# Machine-learning estimates for materials that may not exist (not first-principles results)

crystal, space group, case, functional, result
YTa21Fe2Si4, P-4m2, (001) surface, ML-r²SCAN, O adsorption energy (r2SCAN) -2.89 eV
BiTi2O5, P4/mmm, (112) surface, ML-RPBE, N adsorption energy (RPBE) 1.00 eV